Estimated by a model fitted to DFT

Task: estimate the ML-predicted r²SCAN+rVV10 result for Ru2Si(001) [Pnma]/VB(111) [Cmcm].
Answer: W_sep 4.73 J m-2

Q: What does ML-predicted r²SCAN+rVV10 give for Pmmn Cu3Al(001) on Fm-3m Rh(110)?
A: The W_sep is 3.99 J m-2.

Q: What does ML-predicted r²SCAN+rVV10 give for MoP(10-11) [P-6m2]/TiSi(110) [Pnma]?
A: The W_sep is 3.13 J m-2.

Q: What does ML-predicted r²SCAN+rVV10 give for Pnma Ca3SiO(001) on Fd-3m Ge(110)?
A: The W_sep is 1.79 J m-2.

Task: estimate the ML-predicted r²SCAN+rVV10 result for P63/mmc Tc(10-10) on Fm-3m Al(110).
Answer: W_sep 3.72 J m-2

Q: What does ML-predicted r²SCAN+rVV10 give for NbAs(101) [I4_1md]/Li(110) [Im-3m]?
A: The W_sep is 2.37 J m-2.

Q: What does ML-predicted r²SCAN+rVV10 give for Pm-3m Na3OCl(100) on Fm-3m LiI(100)?
A: The W_sep is 1.1 J m-2.

Q: What does ML-predicted r²SCAN+rVV10 give for TiH2(101) [I4/mmm]/ZrH2(101) [I4/mmm]?
A: The W_sep is 1.93 J m-2.

Task: estimate the ML-predicted r²SCAN+rVV10 result for NbAs2(20-1) [C2/m]/MoB(001) [I4_1/amd].
Answer: W_sep 2.41 J m-2

Task: estimate the ML-predicted r²SCAN+rVV10 result for I4/mmm VNi3(101) on Fm-3m Ac(111).
Answer: W_sep 3.48 J m-2

Task: estimate the ML-predicted r²SCAN+rVV10 result for Sb2Te(0001) [P-3m1]/GaSe(0001) [P-6m2] (remark: this method failed a lab check: work of separation).
Answer: W_sep 0.21 J m-2

Task: estimate the ML-predicted r²SCAN+rVV10 result for BiFeO3(11-20) [R3c]/WSe2(0001) [P6_3/mmc].
Answer: W_sep 0.4 J m-2

Q: What does ML-predicted r²SCAN+rVV10 give for F-43m InP(110) on I4/mmm Ba2PbO4(001)?
A: The W_sep is 0.81 J m-2.

Task: estimate the ML-predicted r²SCAN+rVV10 result for RbHoS2(0001) [R-3m]/SnSe2(0001) [P-3m1].
Answer: W_sep 0.34 J m-2

Q: What does ML-predicted r²SCAN+rVV10 give for NbO(100) [Pm-3m]/InAs(100) [F-43m] (remark: this method failed a lab check: work of separation)?
A: The W_sep is 3.06 J m-2.

Task: estimate the ML-predicted r²SCAN+rVV10 result for MgS(100) [Fm-3m]/SrTiO3(100) [Pm-3m].
Answer: W_sep 0.74 J m-2